In place of calculations or measurements, all entries below give a machine-learned model's estimate of what the named method would yield. Some random noise has been added.

Density functional theory with surrogate HSE06 hybrid DFT puts the complex binding energy for neutral defects (positive means attraction) for a Bi–Cl defect pair (Bi_O–Clᵢ) in fluorite CeO₂ at 2.9 eV.
Our surrogate HSE06 hybrid DFT estimate of the pair dissociation energy (energy needed to split the neutral pair into isolated neutral defects) for one Cr atom in place of a host W atom as a nearest neighbour of a single Nb adatom in ML WSe2 is 1.9 eV.
[surrogate HSE06 hybrid DFT] The binding energy of the complex (positive = bound) for neutral defects for a La–Mo defect pair (La_Ti–Mo_i) in anatase titanium dioxide (I4_1/amd) is 3.5 eV.
At the surrogate HSE06 hybrid DFT level, the binding energy of the complex (neutral defects, isolated defects minus complex) for interstitial B next to interstitial B in zinc-blende GaAs (F-43m) is about 2.5 eV.
We consider a pair made of substitutional silver on the boron site and interstitial iron (Ag_B–Fe_i) in cubic BAs (F-43m, No. 216), for which the surrogate HSE06 hybrid DFT binding energy Eb for neutral pair from neutral constituents (> 0 is attractive) is 2.09 eV.
In this work, the complex binding energy for neutral pair from neutral constituents (positive means attraction) for the (Sb_Se–Naᵢ) defect complex in 2H-tungsten diselenide at the surrogate HSE06 hybrid DFT level is 1.68 eV.
In this work, the pairing energy (neutral defects, positive = bound) for a pair made of a vacancy on the oxygen sublattice and sodium at an interstitial site in hafnia (Pca2$_1$) at the surrogate HSE06 hybrid DFT level is about 1.98 eV.
With the surrogate HSE06 hybrid DFT functional, the E_bind for neutral pair from neutral constituents (isolated defects minus complex) for substitutional carbon on the oxygen site complexed with substitutional yttrium on the silicon site in disilicon dinitride oxide (Si2N2O) (Cmc2_1) works out to 0.91 eV.
For an oxygen–cobalt defect pair (O_S–Co_i) in 2H-molybdenum(IV) sulfide (P6_3/mmc, no. 194), surrogate HSE06 hybrid DFT gives the association energy for neutral defects (positive = bound) as about 0.1 eV.
Q: What is the surrogate HSE06 hybrid DFT binding energy (positive if they attract) (between neutral defects) for a Pt–Mo defect pair (Pt_Zn–Mo_i) in zinc-blende ZnTe? A: about 1.8 eV.
For C on As's site next to O on As's site in zinc-blende AlAs (F-43m), we find the surrogate HSE06 hybrid DFT association energy (neutral defects, positive if bound) to be 1.50 eV.
For reference, the surrogate HSE06 hybrid DFT binding energy (energy released on pairing) for neutral pair from neutral constituents for the Pt-Cl pair (PtMo–ClS) in 2H-MoS2 is 2.01 eV.
For the complex binding energy (sum of the two neutral formation energies minus that of the neutral pair) of ML WS2 with Ta substituting for W sitting right next to Sb substituting for W, surrogate HSE06 hybrid DFT yields about 0.8 eV.
